Estimates, from a fitted model

For each compound: ML-estimated highest Raman-active frequency [cm-1]; ML-estimated enthalpy of formation [eV/atom]
Ta3ICl6 [Pa-3, #205]: 405 -1.3
KSr2ClO6: 925 -1.8
SbCuW2ClO6: 886 -1.7
KAgO3: 747 -0.62
Y3Co5O12: 714 -2.4
CoP2O4: 1119 -1.9
Hf5Ni4Pt4 [I4/m, #87]: 231 -0.9
TiAuSe: 258 -0.73
SiP2H6O10: 2989 -1.9
CZrO3: 1376 -2.6
Cu4O3Cl5: 757 -0.64
Cs12YIn6P3O24: 942 -2.2
Na4Ru23: 291 0.15
Ba3Hf0.8ZnRu1.2O9: 773 -2.6
NaSn2Ge2: 228 -0.11
CsYbZnCr2O6: 713 -2.5